crystal, symmetry, case, method, remark, result
"BaTixGe1−xO3 (x = 0.75)/sodium antimonate interface, pseudomorphic on BaSn0.25Ti0.75O3(001)", -, -, an ML model of a dielectric-dependent hybrid with spin–orbit coupling, this method failed a lab check, Ec(NaSbO3) - Ec(BaTi0.75Ge0.25O3) -1.27 eV
"In0.125Al0.625Ga0.25N/In0.125Al0.8125Ga0.0625N interface, pseudomorphic on GaN(0001)", -, -, ML-HSE06 with spin–orbit coupling, this method failed a lab check, Ec(In0.125Al0.8125Ga0.0625N) - Ec(In0.125Al0.625Ga0.25N) 0.25 eV
K3AuSi4, Pmmn, (0 0 1)-oriented surface, an ML model of the study of adsorption in HSE06 (starting from r2SCAN+rVV10's structures), -, oxygen adsorption energy calculated with the HSE06 hybrid functional 0.38 eV
SrHf4(PO4)6, R-3, -, ML-HSE, -, estimated energy gap 7.13 eV
Ba2ZrSeS3, Immm, -, ML-r2SCAN+rVV10, -, estimated energy gap 0.87 eV
amorphous Al54Ti36Si10 oxynitride with 30% N, -, -, ML-r²SCAN, a learned potential made the glass, total dielectric constant (electronic + ionic) 15.0
face-centered tetragonal In, -, isolated W impurity, ML-r²SCAN, -, enthalpy of solution from the pure element 3.10 eV
amorphous SiO2/HfO2 stack with an oxide layer whose cations are 75% dysprosium and 25% lithium, -, -, ML-r²SCAN, a learned potential made the glass; this method failed a lab check; the HfO2 is largely crystalline, Vt shift -0.568 V